Q: What does ML-r²SCAN give for ordered Na4.5Li1.5Sc2Te3Se12Mo9 (P21/m) (T = 300 K)?
A: The isotopically pure lattice thermal conductivity is 1.2 W m-1 K-1.

Q: What does ML-r2SCAN+rVV10 give for the RuAl(110)/Y-terminated YB2(0001) interface (remark: this method failed a lab check)?
A: The ideal work of separation (W_sep) is 3.5 J m⁻².

Task: estimate the ML-r2SCAN+rVV10 result for RbCa2GeAs3(102) surface (I-42d).
Answer: surface energy σ 0.6 J m⁻²

Task: estimate the ML-HSE result for ordered Mg0.3Zn0.7F2 (P2/m).
Answer: predicted VBM–CBM gap 6.6 eV